Machine-learning estimates, not calculations

cubic ScSe(100)/fcc Au(100) interface
functional: surrogate r2SCAN+rVV10
work per unit area to separate the interface into two free surfaces: 1.85 J/m^2

monoclinic Pd$_7$Se$_2$(001)/hexagonal ZnO(11-20) interface
functional: surrogate r2SCAN+rVV10
remark: this method failed a lab check: work of separation
work per unit area to separate the interface into two free surfaces: 1.33 J/m^2

TiSi$_2$(010) (Fddd)/bcc Li(100) interface
functional: surrogate r2SCAN+rVV10
work per unit area to separate the interface into two free surfaces: 1.89 J/m^2

Hf(0001) on fluorite-type CaF$_2$(111)
functional: surrogate r2SCAN+rVV10
remark: this method failed a lab check: a work of adhesion's change between two substrates
reversible work per unit area to separate the interface into two free surfaces: 0.68 J/m^2

rutile CoF$_2$(100)/cubic KBr(110) interface
functional: surrogate r2SCAN+rVV10
work per unit area to separate the interface into two free surfaces: 0.66 J/m^2

bcc Ta(100)/orthorhombic Pd$_3$S(111) interface
functional: surrogate r2SCAN+rVV10
work per unit area to separate the interface into two free surfaces: 5.16 J/m^2

orthorhombic Ba$_2$ZnAs$_2$(110)/tetragonal AgLaOS(102) interface
functional: surrogate r2SCAN+rVV10
work per unit area to separate the interface into two free surfaces: 0.73 J/m^2

α-Mg$_3$Sb$_2$(0001)/γ-AgI(111)B interface
functional: surrogate r2SCAN+rVV10
work per unit area to separate the interface into two free surfaces: 0.65 J/m^2

P21/c Co2Al9(001) on P-3m1 Ag2F(01-11)
functional: surrogate r2SCAN+rVV10
work per unit area to separate the interface into two free surfaces: 2.38 J/m^2

P63/mmc Ti2GaN(0001) on Fm-3m Fe3Al(100)
functional: surrogate r2SCAN+rVV10
work per unit area to separate the interface into two free surfaces: 4.43 J/m^2

cubic LaRh$_2$(110)/cubic TmAu(110) interface
functional: surrogate r2SCAN+rVV10
work per unit area to separate the interface into two free surfaces: 2.97 J/m^2

Sr(001) on SiC(110) (zinc blende type)
functional: surrogate r2SCAN+rVV10
remark: this method failed its lab check
reversible work per unit area to separate the interface into two free surfaces: 1.92 J/m^2